Formula & Theory & Remark & Electron Schottky barrier [eV] \\
\hline
1T-TaSe$_2$ contact to ML WSe$_2$ & ML-r2SCAN+rVV10 with HSE06 band edges & this method failed a lab check & 1.43 \\
monolayer α-In2Se3 (tetrahedral In down) on NbSe2 & ML-r2SCAN+rVV10 with HSE06 band edges & this method failed a lab check & 1.34 \\
Ir (111) contact to ML MoSSe (S side down) & ML-r2SCAN+rVV10 with HSE06 band edges & this method failed a lab check & 0.71 \\
NiTe$_2$ contact to ML SnS & ML-r2SCAN+rVV10 with HSE06 band edges & this method failed a lab check & 1.24 \\
Pt (100) contact to ML BiOI & ML-r2SCAN+rVV10 with HSE06 band edges & this method failed a lab check & -0.25 \\
monolayer ZrSe3 on Au(110) & ML-r2SCAN+rVV10 with HSE06 band edges & this method failed a lab check & 0.31 \\
W (100) contact to ML WSi$_2$N$_4$ & ML-r2SCAN+rVV10 with HSE06 band edges & this method failed a lab check & 0.30 \\
Pt (100) contact to ML BiOBr & ML-r2SCAN+rVV10 with HSE06 band edges & this method failed a lab check & -0.15 \\